La$_{3}$Si$_{2}$O$_{8}$Cl (021) (C2/c, no. 15) by ML-r2SCAN -> valence band maximum below the vacuum level 6.32 eV
β-Al$_{0.5}$In$_{0.25}$Ga$_{1.25}$O$_{3}$/β-(Al$_{x}$Ga$_{1-x}$)$_{2}$O$_{3}$ (x = 0.25) heterojunction (substrate: β-AlIn$_{0.25}$Ga$_{0.75}$O$_{3}$(−201)) by an ML model of a dielectric-dependent hybrid with spin–orbit coupling (remark: this method failed a lab check) -> valence band lineup (β-Al$_{0.5}$In$_{0.25}$Ga$_{1.25}$O$_{3}$ measured from β-Al$_{0.5}$Ga$_{1.5}$O$_{3}$) 0.19 eV
NiAsTe (001) (P2$_{1}$/c, no. 14) by ML-r2SCAN -> surface energy σ 0.41 J/m^2
CeNiTeO6 (I4/mmm) by ML-r²SCAN+U (remark: without LO-TO splitting) -> highest-frequency Γ mode without LO–TO splitting 728 cm-1
Ga$_{2}$PtCd (0001) (R-3m, no. 166) by ML-r²SCAN+rVV10 -> surface energy σ 0.87 J/m^2
Sr$_{2}$CaSi$_{6}$Ni$_{3}$Pd$_{3}$ (Pmmm, no. 47) by ML-r2SCAN -> shear modulus G 50 GPa
ZnScAlS4 (Imma), (112) surface by ML-r2SCAN -> valence band maximum below the vacuum level 6.18 eV
amorphous Al55Zr36Ti9 oxide by ML-r²SCAN+rVV10 (remark: a learned potential made the glass) -> Young's modulus 145 GPa